According to ML-r2SCAN, a Nb5Si3/3C-SiC(110) stack has an interface energy of 2.61 J/m².
At the ML-r2SCAN level, a Lu5Si3/Si(001) stack shows an interface energy of 0.93 J/m².
According to ML-r2SCAN, a TaV2/Ge(111) stack has an interface energy of 0.25 J/m².
At the ML-r2SCAN level, a GdB6/CdS(000-1) stack shows an interface energy of -0.32 J/m².